## strontium manganese bromide (SrMn2Br6) (Fm-3m), (100) face
ML-r2SCAN meta-GGA results
surface energy: 0.17 J/m²

## Mn4Zn3GeN8 (R3m), (0001) face
ML-r2SCAN meta-GGA results
surface energy: 1.19 J/m²